According to ML-r2SCAN with HSE06's shift, Hf₂₁.₅Li₁₂.₂Y₆.₉O₅₉.₄ glass (remark: a learned potential made the glass; this method failed a lab check) has a refractive index at 633 nm of 1.990.

According to ML-r²SCAN, Cr14GaBi [P-62m] has a d ln M/d ln V of 1.05.

At the ML-r²SCAN level, TiVRhSn [F-43m, cubic] shows an interband imaginary permittivity ε″ at 1.5 eV of 15.3.

According to ML-r²SCAN, Hf₄Sc₂Cu₆Pd₉O₃ [P-1, triclinic] has an elastic modulus c66 of 63.4 GPa.